| compound | symmetry | theory | estimated energy gap [eV] |
|---|---|---|---|
| ordered Cu2ZnGeTe3.75Se0.25 | Cm, #8 | ML-HSEsol | 0.50 |
| Ra2MnCu3P4 | P-4m2 | ML-hybrid DFT (HSE06) | 0.00 |
| La2OCl4 | P2_1/m, #11 | ML-hybrid DFT (HSE06) | 5.82 |
| NaLiCaBr4 | Imma, #74 | ML-hybrid DFT (HSE06) | 5.74 |
| TeP6O4H8F6 | P2_1/c, #14 | ML-hybrid DFT (HSE06) | 4.72 |
| BeSnSb2 | I-42d, #122 | ML-GW (G0W0 from r²SCAN) | 0.76 |
| NaZnFe2(AsO4)3 | P2_12_12_1, #19 | ML-hybrid DFT (HSE06) | 3.87 |
| HfV4S8 | P6_3/mmc, #194 | ML-DD-r²SCANH with spin-orbit coupling | 0.77 |